formula & symmetry & case & theory & remark & formation energy (charge 0, Fermi level at VBM) [eV] \\
\hline
Y3CuGeSe7 & P63 & P on Ge's site, in the growth that favours it most & ML-r²SCAN+rVV10 with HSE06 band edges & further charges may be stable & 1.30 \\